crystal	symmetry	method	remark	result
cubic BaZrO3(110) with a cubic SrF2(111) overlayer	-	ML-r2SCAN+rVV10	this method failed a lab check	separation work 1.17 J m-2
orthorhombic Sr3NiO2S3	Pnma, no. 62	ML-r2SCAN meta-GGA	-	high-frequency dielectric constant ε∞ 6.61